Approximate values: calculated results with some random noise added.

Note that the approximate r2SCAN vacancy formation energy for Zn migration by the vacancy mechanism in Ir (Fm-3m, fcc, on Ir's site, paired with a vacancy of Ir) is about 1.85 eV.
Using approximate HSE06 with spin–orbit coupling, we find that the segregation energy from the bulk for substitutional P on Si site 1 of plane 4, with 4 Si nearest neighbors, in sample 1 of an amorphous Ti0.33Si0.67 contact to Si is -0.5 eV.
The predicted conduction offset (film less substrate) for I-42d CuGaSe2(110) on Pnma MoO3(100), using approximate r²SCAN+rVV10 with HSE06 band edges, is 0.9 eV.
Evaluating the energy relative to the main interface site (in place of In, in the interior of InP) for substitutional Ga on the Al or In site at the In0.5Al0.5As/InP(001) heterointerface (1.43×10¹⁴ atoms/cm²) with approximate HSE06 gives about 0.1 eV.
Approximate r2SCAN | interstitial Fe (Fe_i) diffusion in cuprite copper(I) oxide (q = +1, unpaired electrons: 3) (remark: The search reached its limit of time before it had tried every likely hop, so a lower path is likelier than usual; The lowest form's or the saddle's largest moves, in the smaller cell and then in HSE06, add up to over 0.8 Å, so HSE06's value is less sure) | migration barrier (in all three dimensions) | 0.59 eV
The value we adopt for the approximate r²SCAN+rVV10 with HSE06 band edges conduction offset (film less substrate) of I41/amd HfSiO4(110) on C2/c YNbO4(010) is about 1.77 eV.
Method: approximate HSE06; property: metastable transition level above valence band (-6/-7); structure: a C-for-Si substitution neighboring an O-for-N substitution in β-silicon nitride (remark: C_Si–O_N(-7) can rearrange into a lower defect; the host may rearrange around C_Si–O_N(-7); C_Si–O_N(-7) may not be converged; some electrons of C_Si–O_N(-7) may be the host's own); value: about 5.20 eV.
With approximate r2SCAN, the segregation energy per defect for a Σ13(320) grain boundary in Mo with B in hole 1 is about -3.02 eV.
Going by approximate r²SCAN+rVV10 with HSE06 band edges, the hole barrier from the lower sheet into the upper for PtSTe on MoSTe (remark: this method failed a lab check: barrier for holes) should be 0.1 eV.
Using approximate r2SCAN, we find that the energy relative to the main interface site (in place of Ge, in the first atomic layer of Ge) for P in place of Ge or Si at the interface of Ge on Si(110) (1.59×10¹⁴ per cm²) is 0.10 eV.
Property: binding energy (positive if they attract) (between neutral defects); system: a F-for-O substitution neighboring a N-for-O substitution in monoclinic zirconium dioxide (P21/c, no. 14); approximate HSE06 value: about 3.41 eV.
In this work, the metastable transition level above valence band (-2/-3) for Ga vacancy in InGaZnO4 (P2/m, an ordered alloy) (remark: v_Ga can rearrange into a lower defect) at the approximate r2SCAN level is 1.18 eV.
Result for a N-for-C substitution neighboring a S-for-C substitution in 4H-silicon carbide, approximate HSE06 level, transition level above valence band (+3/+2): 2.3 eV.
The approximate HSE06 prediction for the transition level below conduction band (-2/-4) of a Ge-for-Al substitution neighboring a N interstitial in w-aluminum nitride (remark: the host may rearrange around Ge_Al–N_i(-4); Ge_Al–N_i(-4) may not be converged) is 0.75 eV.
